{"formula": "HfIn8", "sg": "I4/mmm", "xc": "ML-r2SCAN", "imaginary part of the interband dielectric function at 1.25 eV": 62}
{"formula": "Ca2MgAl2", "sg": "C2/m", "xc": "ML-r2SCAN", "imaginary part of the interband dielectric function at 1.25 eV": 26.1}
{"formula": "Sm2Cr2C3", "sg": "C2/m", "xc": "ML-r2SCAN", "imaginary part of the interband dielectric function at 1.25 eV": 23.7}
{"formula": "Li10Si6C", "sg": "P-31m", "xc": "ML-r2SCAN", "imaginary part of the interband dielectric function at 1.25 eV": 7.0}
{"formula": "BaPdPtGaSn", "sg": "P-4m2", "xc": "ML-r2SCAN", "imaginary part of the interband dielectric function at 1.25 eV": 25.6}
{"formula": "TiCo4Ge3", "sg": "P4/mmm", "xc": "ML-r2SCAN", "imaginary part of the interband dielectric function at 1.25 eV": 18.2}
{"formula": "As", "sg": "I41/amd", "xc": "ML-r2SCAN+rVV10", "imaginary part of the interband dielectric function at 1.25 eV": 34.5}
{"formula": "AlSc2Ru5Si2", "sg": "P4/mbm", "xc": "ML-r2SCAN", "imaginary part of the interband dielectric function at 1.25 eV": 13.9}
{"formula": "SrMnNiC2", "sg": "I-4m2", "xc": "ML-r2SCAN", "imaginary part of the interband dielectric function at 1.25 eV": 16.3}
{"formula": "LaHf2In2", "sg": "Cmcm", "xc": "ML-r2SCAN", "imaginary part of the interband dielectric function at 1.25 eV": 31.2}
{"formula": "WCrIr2", "sg": "Amm2", "xc": "ML-r2SCAN", "imaginary part of the interband dielectric function at 1.25 eV": 36.6}
{"formula": "PdLi2F", "sg": "P4/mmm", "xc": "ML-r2SCAN", "imaginary part of the interband dielectric function at 1.25 eV": 3.94}
{"formula": "Ta2TiAg2", "sg": "Immm", "xc": "ML-r2SCAN", "imaginary part of the interband dielectric function at 1.25 eV": 34.8}
{"formula": "HfFeZn", "sg": "Cmmm", "xc": "ML-r2SCAN", "imaginary part of the interband dielectric function at 1.25 eV": 28.2}
{"formula": "Ti2Rh4Zn2Ge", "sg": "I4/mmm", "xc": "ML-r2SCAN", "imaginary part of the interband dielectric function at 1.25 eV": 27.4}
{"formula": "Y2IrLi", "sg": "P21/m", "xc": "ML-r2SCAN", "imaginary part of the interband dielectric function at 1.25 eV": 23.0}